crystal & symmetry & case & method & remark & (+/0) defect level above the top of the valence band [eV] \\
\hline
rhombohedral SrLaSbTe & R3m, no. 160 & substitutional Zr on the La site & ML-r2SCAN+rVV10 with HSE06 band edges & further charges may be stable & 0.87 \\
CeGeO4 & P2/c & Nb on Ge's site & ML-HSE06 & further charges may be stable & 2.80 \\
ZnTa2O6 & P42/mnm & W on Ta's site & ML-DD-RSH-CAM & further charges may be stable & 3.62 \\
SrCu2GeS4 & P3121 & interstitial Sr & ML-r2SCAN with HSE06 band edges & further charges may be stable & 1.84 \\
monoclinic SrYAgS$_3$ & P2$_1$/m, no. 11 & substitutional Zr on the Y site & ML-r2SCAN+rVV10 with HSE06 band edges & further charges may be stable & 1.68 \\
orthorhombic Cu$_2$CdSiTe$_2$S$_2$ & Fmm2, no. 42 & substitutional Zn on the Cu site & ML-HSE06 & further charges may be stable & 1.15 \\
orthorhombic SrMgSnO$_4$ & Pmc2$_1$, no. 26 & native Mg interstitial & ML-r2SCAN with HSE06 band edges & further charges may be stable & 4.23 \\
triclinic Cs$_8$Si$_7$GeTe$_8$As$_8$ & P-1, no. 2 & substitutional O on the As site & ML-HSE06 & further charges may be stable & 1.08 \\
cubic HgRh$_2$Se$_4$ & Fd-3m, no. 227 & native Rh interstitial & ML-HSE06 & further charges may be stable & 0.79 \\
cubic Sr$_3$ZnS$_4$ & P-43m, no. 215 & native S interstitial & ML-r2SCAN with HSE06 band edges & further charges may be stable & 0.54 \\
orthorhombic SrIn$_2$Se$_4$ & Fddd, no. 70 & substitutional Sn on the In site & ML-HSE06 & further charges may be stable & 1.99 \\
rhombohedral CdInGaO$_4$ & R3m, no. 160 & substitutional Er on the Cd site & ML-HSE06 & further charges may be stable; 4f levels left out & 2.38 \\
C & Fd-3m & interstitial C & ML-r2SCAN with HSE06 band edges & further charges may be stable & 1.78 \\
orthorhombic La$_2$TiO$_5$ & - & substitutional C on the O site & ML-r2SCAN with HSE06 band edges & further charges may be stable & 3.12 \\
triclinic Lu$_5$GaS$_9$ & P-1, no. 2 & substitutional Cl on the S site & ML-r2SCAN with HSE06 band edges & further charges may be stable & 2.74 \\
orthorhombic Li$_2$PdO$_2$ & Immm, no. 71 & substitutional F on the O site & ML-r2SCAN with HSE06 band edges & further charges may be stable & 1.72 \\
tetragonal WSeCl$_4$ & I4, no. 79 & Cl-on-Se antisite & ML-HSE06 & further charges may be stable & 1.51 \\
monoclinic LaSiP$_3$ & P2$_1$/c, no. 14 & substitutional S on the P site & ML-HSE06 & further charges may be stable & 1.25 \\
monoclinic Rb$_6$Y$_2$TeO$_9$ & P2/m, no. 10 & O monovacancy & ML-HSE06 & further charges may be stable & 1.93 \\
triclinic SrMoN$_3$ & P1, no. 1 & substitutional O on the N site & ML-HSE06 & further charges may be stable & 1.15 \\
tetragonal MgZnTe$_2$ & P-4m2, no. 115 & substitutional Ni on the Zn site & ML-r2SCAN+rVV10 with HSE06 band edges & further charges may be stable & 0.15 \\
orthorhombic Ca$_3$ZnO$_4$ & Pmn2$_1$, no. 31 & native Ca interstitial & ML-r2SCAN with HSE06 band edges & further charges may be stable & 3.86 \\
tetragonal Ca$_3$SiO$_5$ & I4/mcm, no. 140 & substitutional P on the Si site & ML-HSE06 & further charges may be stable & 4.78 \\
podlesnoite (BaCa$_2$(CO$_3$)$_2$F$_2$) & - & O-on-F antisite & ML-HSE06 & further charges may be stable & 0.09 \\
monoclinic Pb$_5$Zr$_4$TiO$_{15}$ & Cm, no. 8 & substitutional La on the Pb site & ML-r2SCAN with HSE06 band edges & further charges may be stable & 3.35 \\
InAlN2 & Pmc21 & Sc on In's site & ML-r2SCAN with HSE06 band edges & further charges may be stable & 0.01 \\
cubic Si$_3$P$_4$ & P-43m, no. 215 & substitutional In on the P site & ML-HSE06 & further charges may be stable & 0.50 \\
Y2TiO5 & Pnma & Zr on Y's site & ML-HSE06 & further charges may be stable & 4.40 \\
orthorhombic LiAsSe$_2$ & Pbca, no. 61 & native Li interstitial & ML-r2SCAN+rVV10 with HSE06 band edges & further charges may be stable & 1.43 \\
ScWN3 & R3c & interstitial H & ML-HSE06 & further charges may be stable & 2.49 \\
palmierite-type Sr$_3$V$_2$O$_8$ & - & interstitial H atom & ML-HSE06 & further charges may be stable & 3.64 \\
Fr4Mg3H10 & Cmce & interstitial Mg & ML-HSE06 & further charges may be stable & 3.00 \\